Estimates for ideal, clean interfaces

hexagonal LiPd(0001)/cubic LaNi₂(111) was studied in estimated r²SCAN+rVV10, where its interface separation energy equals 2.9 J/m².
Within estimated r²SCAN+rVV10, the CoAl(110)/Ti-ended PbTiO₃(100) (tetragonal perovskite type) interface (remark: this method failed a lab check: a work of adhesion's change between two substrates) is found to have a work of interfacial separation per unit area of 1.95 J/m².